1. monoclinic Mg$_{8}$Sb$_{4}$OF$_{2}$ (C2): ML-r²SCAN+rVV10 electron effective mass 0.28 m0